Machine-learning estimates for materials that may not exist (not simulated directly).

Calculations on LaPd on amorphous ZrO2 with ML-DFT (r2SCAN) (remark: a learned potential made the glass) yield an unrelaxed Wad of 3.23 J m⁻².

Calculations on Cs2TiTl2Ag2F14 (C2/m) with ML-r2SCAN and HSE06 yield an ε_inf of 2.60.

With ML-r2SCAN+rVV10, we obtain for the (11-20) ZnInAsSe surface (R3m) (from the bulk band edges) an ionization potential of 5.19 eV.

With ML-DFT (r2SCAN), we obtain for the (010) Mg8GeSb surface (Pmmm) a surface energy γ of 0.62 J m⁻².

With ML-r2SCAN+rVV10, we obtain for Ca4SbSe3 (Immm) (remark: without LO-TO splitting) a highest-frequency Γ mode without LO–TO splitting of 227 cm^-1.

With ML-r2SCAN, quasi-harmonic to first order, we obtain for W5Se2 (I4) an αV/3 at 300 K (r2SCAN) of 8.7 ppm/K.

Calculations on C10H8Cl2Cu2N2 (P21/c) with ML-r2SCAN+rVV10 yield an electron effective mass of 5.4 m_0.

With ML-DFT (r2SCAN), we obtain for Sc2AgGe2 (P4/mbm) a predicted energy gap of 0.00 eV.

Calculations on a neutral Ca monovacancy in Ca4ScTl3O10 (P-4) (Ca-rich conditions) with ML-r2SCAN+U yield a formation enthalpy of 8.49 eV.

With ML-r2SCAN+rVV10 with HSE06 band edges, we obtain for Fm-3m Ba2MgWO6(110) on P63mc InN(11-20) a band offset VBM(Ba2MgWO6) − VBM(InN) of -1.70 eV.

With ML-r2SCAN+rVV10, we obtain for double-layer Ti2PO2 (remark: this method failed a lab check) a W_sep of 0.389 J m⁻².

With ML-r2SCAN+rVV10, we obtain for LiAlO2 (R-3m) a K0 of 160 GPa.

Calculations on Pr3ScGe2 (Pnma) with ML-DFT-PBEsol yield a formation energy per atom of -0.68 eV atom⁻¹.

With an ML model of the study of a defect (r2SCAN+rVV10, against HSE06's band edges), we obtain for F incorporated on the Te sublattice in MgCdTe2 (P-4m2) (remark: further charges may be stable) a defect formation energy for a midgap Fermi level, minimized over the allowed atomic chemical potentials of 1.74 eV.

Calculations on Rb2BaP4O11 (I41/amd) with ML-DFT (r2SCAN) yield a high-frequency dielectric constant ε∞ (r2SCAN) of 2.36.

With ML-r2SCAN+rVV10, we obtain for the 1L GaS/Mg (10-10) interface a work per unit area to rigidly separate the interface of 0.28 J m⁻².

With ML-DFT (r2SCAN), we obtain for diamond (111) covered by RhBi an interface energy of 3.88 J m⁻².

With ML-HSE06 + SOC, we obtain for the junction between In0.6875Ga0.3125As0.5Sb0.5 and InAs (substrate: In0.5625Al0.4375P(001)) (remark: this method failed a lab check) a band offset VBM(In0.6875Ga0.3125As0.5Sb0.5) − VBM(InAs) of 0.54 eV.

With ML-DFT (r2SCAN), we obtain for the (010) Cr2VBO6 surface (P-1) an ionization potential of 4.73 eV.

Calculations on TbYGe2Sb2O12 (R-3m) with ML-DFT (r2SCAN) yield a shear modulus μ of 95 GPa.

Calculations on Ti28N33 (Fmmm) with ML-DFT (r2SCAN) yield a shear modulus μ of 177 GPa.

With ML-DFT (r2SCAN), we obtain for Y–Mo–Zn metallic glass (72 at.% Y, 19 at.% Mo and 9 at.% Zn) (remark: a learned potential made the glass; the modulus is about 15% above a fully relaxed glass's) an elastic modulus of 43.2 GPa.

With ML-DFT (r2SCAN), we obtain for Sr2Zn2AsPO (P63/mmc) a static dielectric constant of 16.4.

With ML-DFT (r2SCAN), we obtain for Ga2TeSe4 (I4/m) a high-frequency dielectric constant ε∞ (r2SCAN) of 9.2.